{"formula": "trigonal BaMg2P2(0001) on AgPN2(100) (I-42d)", "xc": "ML-r2SCAN+rVV10", "remark": "this method failed a lab check", "work of separation [J/m²]": 2.00}
{"formula": "tetragonal ZnSiAs2(110) on hexagonal BN(0001)", "xc": "ML-r2SCAN+rVV10", "remark": "this method failed a lab check", "work of separation [J/m²]": 0.25}
{"formula": "tetragonal Sr3SiO5(101) on monoclinic HfSe3(101), lattice match 2", "xc": "ML-r2SCAN+rVV10", "remark": "this method failed a lab check", "work of separation [J/m²]": 0.97}
{"formula": "fcc Ni(111) on monoclinic As2Se3(010)", "xc": "ML-r2SCAN+rVV10", "remark": "this method failed a lab check", "work of separation [J/m²]": 1.72}
{"formula": "I4/mcm TiSb2(101) on F-43m YPdSb(110)", "xc": "ML-r2SCAN+rVV10", "remark": "this method failed a lab check", "work of separation [J/m²]": 1.64}
{"formula": "tetragonal WO3(001) on cubic Ge(100)", "xc": "ML-r2SCAN+rVV10", "remark": "this method failed a lab check", "work of separation [J/m²]": 0.94}
{"formula": "cubic CdTe(110) on cubic CoSi2(110)", "xc": "ML-r2SCAN+rVV10", "remark": "this method failed a lab check", "work of separation [J/m²]": 1.17}
{"formula": "cubic Ti2C(100) on D019 Ti3Al(10-10)", "xc": "ML-r2SCAN+rVV10", "remark": "this method failed a lab check", "work of separation [J/m²]": 4.08}